Estimates for ideal, clean interfaces

{"formula": "Cu(111) deposited on TmAu(111)", "xc": "estimated r2SCAN+rVV10", "separation work [J m-2]": 2.68}
{"formula": "Nb2Se(100) deposited on Cr5B3(101)", "xc": "estimated r2SCAN+rVV10", "separation work [J m-2]": 3.48}
{"formula": "V3S(100) deposited on TaP(103)", "xc": "estimated r2SCAN+rVV10", "separation work [J m-2]": 3.24}
{"formula": "Pt3Sn(111) on LaOCl(001) (matlockite structure)", "xc": "estimated r2SCAN+rVV10", "remark": "this method failed a lab check: a work of adhesion's change between two substrates", "ideal work of separation (W_sep) [J m-2]": 0.46}
{"formula": "WB2(10-12) deposited on hexagonal NbN(10-11)", "xc": "estimated r2SCAN+rVV10", "separation work [J m-2]": 4.45}
{"formula": "BaO(100) deposited on SrSe(100)", "xc": "estimated r2SCAN+rVV10", "separation work [J m-2]": 0.43}
{"formula": "ZrSiS(001) deposited on HoN(100)", "xc": "estimated r2SCAN+rVV10", "remark": "this method failed a lab check: work of separation", "separation work [J m-2]": 0.84}
{"formula": "TaSi2(0001)/Ti(0001) interface", "xc": "estimated r2SCAN+rVV10", "remark": "this method has passed no lab check, and failed one on pairs that react", "ideal work of separation (W_sep) [J m-2]": 4.7}
{"formula": "I4/mmm TiGa3(112) on Pm-3m LaMg(110)", "xc": "estimated r2SCAN+rVV10", "separation work [J m-2]": 2.24}
{"formula": "CoPt(100) deposited on ScAl3(110)", "xc": "estimated r2SCAN+rVV10", "separation work [J m-2]": 4.01}
{"formula": "P6/mmm AlB2(10-12) on Pm-3m TmAu(110)", "xc": "estimated r2SCAN+rVV10", "separation work [J m-2]": 2.7}
{"formula": "TaNi2(001) deposited on CaCrO4(110)", "xc": "estimated r2SCAN+rVV10", "remark": "this method failed a lab check: work of separation", "separation work [J m-2]": 1.48}
{"formula": "Ta3Al2C(100) deposited on Ca2Sn(100)", "xc": "estimated r2SCAN+rVV10", "remark": "this method failed a lab check: work of separation", "separation work [J m-2]": 2.04}
{"formula": "Cu2CdSnS4(001) deposited on SrMoO4(001)", "xc": "estimated r2SCAN+rVV10", "separation work [J m-2]": 0.51}
{"formula": "AuSn4(110) deposited on RuSi(100)", "xc": "estimated r2SCAN+rVV10", "remark": "this method failed a lab check: work of separation", "separation work [J m-2]": 2.32}
{"formula": "I4/mmm NbGa3(001) on Im-3m Li(110)", "xc": "estimated r2SCAN+rVV10", "separation work [J m-2]": 2.04}